# Estimates from a network trained on simulations for real and hypothetical materials (not first-principles results)

We ran an ML model of a dielectric-dependent hybrid+SOC on the interface of Pb0.5Ca0.5HfO3 with Y0.5Bi0.5Sc0.75Lu0.25O3, strained to KTa0.25Sb0.75O3 (001) (remark: this method failed a lab check) and found that its conduction band offset (Y0.5Bi0.5Sc0.75Lu0.25O3 relative to Ca0.5Pb0.5HfO3) is -0.20 eV.
When the interface of PbTi0.25Zr0.75O3 with YInO3, strained to SrZrO3 (001) is calculated with an ML model of a dielectric-dependent hybrid+SOC (remark: this method failed a lab check), the conduction band offset (YInO3 relative to PbZr0.75Ti0.25O3) is 0.71 eV.
We ran an ML model of a dielectric-dependent hybrid+SOC on β-Al0.5In0.5GaO3/β-Al0.75Ga1.25O3 on β-Al1.25Ga0.75O3(010) (remark: this method failed a lab check) and found that its conduction band offset (β-Al0.75Ga1.25O3 relative to β-Al0.5In0.5GaO3) is 1.07 eV.
When the interface of KNbO3 with SrHfO3, strained to PbSnO3 (001) is calculated with an ML model of a dielectric-dependent hybrid+SOC (remark: this method failed a lab check), the conduction band offset (SrHfO3 relative to KNbO3) is 3.01 eV.
When the interface of LaGa0.25Al0.75O3 with PbZrO3, strained to Ba0.5Sr0.5TiO3 (001) is calculated with an ML model of a dielectric-dependent hybrid+SOC (remark: this method failed a lab check), the conduction band offset (PbZrO3 relative to LaAl0.75Ga0.25O3) is -1.59 eV.
When BaTi0.75Ge0.25O3/CaSnO3 on Sr0.5Ca0.5HfO3(001) is calculated with an ML model of a dielectric-dependent hybrid+SOC (remark: this method failed a lab check), the conduction band offset (CaSnO3 relative to BaTi0.75Ge0.25O3) is 0.44 eV.
When the interface of AgTaO3 with Sr0.5Ca0.5Hf0.5Sn0.5O3, strained to SrTiO3 (001) is calculated with an ML model of a dielectric-dependent hybrid+SOC (remark: this method failed a lab check), the conduction band offset (Sr0.5Ca0.5Hf0.5Sn0.5O3 relative to AgTaO3) is 2.47 eV.
We ran an ML model of a dielectric-dependent hybrid+SOC on the interface of SrZrO3 with KNbO3, strained to LaGa0.5Sc0.5O3 (001) (remark: this method failed a lab check) and found that its conduction band offset (KNbO3 relative to SrZrO3) is -2.53 eV.
When Sr0.5Pb0.5TiO3/KNb0.5Sb0.5O3 on SrTiO3(001) is calculated with an ML model of a dielectric-dependent hybrid+SOC (remark: this method failed a lab check), the conduction band offset (KNb0.5Sb0.5O3 relative to Sr0.5Pb0.5TiO3) is 0.78 eV.
We ran an ML model of a dielectric-dependent hybrid+SOC on the interface of β-Ga2O3 with β-Al1.25In0.5Ga0.25O3, strained to β-Al0.5In0.5GaO3 (010) (remark: this method failed a lab check) and found that its conduction band offset (β-Al1.25In0.5Ga0.25O3 relative to β-Ga2O3) is 0.48 eV.
When SrTiO3/SrSnO3 on Ba0.5Ca0.5TiO3(001) is calculated with an ML model of a dielectric-dependent hybrid+SOC (remark: this method failed a lab check), the conduction band offset (SrSnO3 relative to SrTiO3) is 0.20 eV.
When the interface of β-AlGaO3 with β-In0.5Al1.5O3, strained to β-Al1.5Ga0.5O3 (001) is calculated with an ML model of a dielectric-dependent hybrid+SOC (remark: this method failed a lab check), the conduction band offset (β-Al1.5In0.5O3 relative to β-AlGaO3) is -0.28 eV.
When PbSnO3/CaZr0.75Sn0.25O3 on SrSnO3(001) is calculated with an ML model of a dielectric-dependent hybrid+SOC (remark: this method failed a lab check), the conduction band offset (CaZr0.75Sn0.25O3 relative to PbSnO3) is 2.27 eV.
We ran an ML model of a dielectric-dependent hybrid+SOC on SrZr0.5Sn0.5O3/AgSbO3 on Sr0.5Pb0.5Zr0.25Sn0.75O3(001) (remark: this method failed a lab check) and found that its conduction band offset (AgSbO3 relative to SrZr0.5Sn0.5O3) is -4.04 eV.
We ran an ML model of a dielectric-dependent hybrid+SOC on BiAlO3/K0.5Na0.5NbO3 on NaTa0.75Sb0.25O3(001) (remark: this method failed a lab check) and found that its conduction band offset (K0.5Na0.5NbO3 relative to BiAlO3) is -0.24 eV.
When the interface of Ba0.5Pb0.5Ti0.75Ge0.25O3 with NaSbO3, strained to BiAl0.25Sc0.75O3 (001) is calculated with an ML model of a dielectric-dependent hybrid+SOC (remark: this method failed a lab check), the conduction band offset (NaSbO3 relative to Ba0.5Pb0.5Ti0.75Ge0.25O3) is -1.07 eV.
When β-Al0.25In0.25Ga1.5O3/β-Al0.75In0.5Ga0.75O3 on β-Al0.5Ga1.5O3(001) is calculated with an ML model of a dielectric-dependent hybrid+SOC (remark: this method failed a lab check), the conduction band offset (β-Al0.75In0.5Ga0.75O3 relative to β-Al0.25In0.25Ga1.5O3) is 0.01 eV.
When the interface of LaSc0.25Ga0.75O3 with Sr0.5Pb0.5Sn0.75Ge0.25O3, strained to SrTiO3 (001) is calculated with an ML model of a dielectric-dependent hybrid+SOC (remark: this method failed a lab check), the conduction band offset (Sr0.5Pb0.5Sn0.75Ge0.25O3 relative to LaGa0.75Sc0.25O3) is -3.09 eV.
We ran an ML model of a dielectric-dependent hybrid+SOC on the interface of PbTiO3 with CaSn0.75Zr0.25O3, strained to LaInO3 (001) (remark: this method failed a lab check) and found that its conduction band offset (CaZr0.25Sn0.75O3 relative to PbTiO3) is 1.20 eV.
When the interface of Pb0.5Ca0.5TiO3 with K0.5Ag0.5Ta0.25Nb0.75O3, strained to LSAT (001) is calculated with an ML model of a dielectric-dependent hybrid+SOC (remark: this method failed a lab check), the conduction band offset (K0.5Ag0.5Ta0.25Nb0.75O3 relative to Ca0.5Pb0.5TiO3) is -0.59 eV.
When the interface of SrTiO3 with K0.5Na0.5Nb0.5Sb0.5O3, strained to NdGaO3 (001) is calculated with an ML model of a dielectric-dependent hybrid+SOC (remark: this method failed a lab check), the conduction band offset (K0.5Na0.5Nb0.5Sb0.5O3 relative to SrTiO3) is 0.76 eV.
When the interface of LaLu0.5Al0.5O3 with Ba0.5Sr0.5Zr0.75Sn0.25O3, strained to Sr0.5Pb0.5SnO3 (001) is calculated with an ML model of a dielectric-dependent hybrid+SOC (remark: this method failed a lab check), the conduction band offset (Ba0.5Sr0.5Zr0.75Sn0.25O3 relative to LaAl0.5Lu0.5O3) is -1.18 eV.
We ran an ML model of a dielectric-dependent hybrid+SOC on Sr0.5Ca0.5TiO3/AgTaO3 on KTaO3(001) (remark: this method failed a lab check) and found that its conduction band offset (AgTaO3 relative to Sr0.5Ca0.5TiO3) is 0.06 eV.
When the interface of YScO3 with LaIn0.25Sc0.75O3, strained to PrScO3 (001) is calculated with an ML model of a dielectric-dependent hybrid+SOC (remark: this method failed a lab check), the conduction band offset (LaSc0.75In0.25O3 relative to YScO3) is 0.00 eV.
When the interface of BaGe0.5Hf0.5O3 with KNbO3, strained to Ba0.5Pb0.5Sn0.5Ti0.5O3 (001) is calculated with an ML model of a dielectric-dependent hybrid+SOC (remark: this method failed a lab check), the conduction band offset (KNbO3 relative to BaHf0.5Ge0.5O3) is -3.23 eV.
We ran an ML model of a dielectric-dependent hybrid+SOC on K0.5Ag0.5Ta0.5Nb0.5O3/SrZr0.75Hf0.25O3 on SrTiO3(001) (remark: this method failed a lab check) and found that its conduction band offset (SrZr0.75Hf0.25O3 relative to K0.5Ag0.5Ta0.5Nb0.5O3) is 2.28 eV.
We ran an ML model of a dielectric-dependent hybrid+SOC on the interface of KSb0.5Nb0.5O3 with LaSc0.75Ga0.25O3, strained to LaScO3 (001) (remark: this method failed a lab check) and found that its conduction band offset (LaGa0.25Sc0.75O3 relative to KNb0.5Sb0.5O3) is 2.39 eV.
We ran an ML model of a dielectric-dependent hybrid+SOC on the interface of β-Al1.25In0.5Ga0.25O3 with β-In0.25Al0.75GaO3, strained to β-AlGaO3 (010) (remark: this method failed a lab check) and found that its conduction band offset (β-Al0.75In0.25GaO3 relative to β-Al1.25In0.5Ga0.25O3) is 0.18 eV.
When the interface of Ag0.5Na0.5NbO3 with LaSc0.25Al0.75O3, strained to CaTiO3 (001) is calculated with an ML model of a dielectric-dependent hybrid+SOC (remark: this method failed a lab check), the conduction band offset (LaAl0.75Sc0.25O3 relative to Na0.5Ag0.5NbO3) is 2.82 eV.
When the interface of Pb0.5Ba0.5HfO3 with BaSnO3, strained to SrSnO3 (001) is calculated with an ML model of a dielectric-dependent hybrid+SOC (remark: this method failed a lab check), the conduction band offset (BaSnO3 relative to Ba0.5Pb0.5HfO3) is -1.86 eV.
We ran an ML model of a dielectric-dependent hybrid+SOC on the interface of KNbO3 with SrTi0.5Sn0.5O3, strained to LaSc0.75In0.25O3 (001) (remark: this method failed a lab check) and found that its conduction band offset (SrSn0.5Ti0.5O3 relative to KNbO3) is 1.78 eV.
When the interface of LaInO3 with BaGeO3, strained to KNb0.5Sb0.5O3 (001) is calculated with an ML model of a dielectric-dependent hybrid+SOC (remark: this method failed a lab check), the conduction band offset (BaGeO3 relative to LaInO3) is -3.20 eV.